Machine-learning estimates, not calculations

Within estimated HSE06, Sr at a site normally held by Si paired with a single As atom replacing O at nearest-neighbour distance in low quartz (SiO2) is found to have a defect-pair binding energy for As_O(+2) + Sr_Si(+1) → As_O–Sr_Si(+3) of 6.67 eV.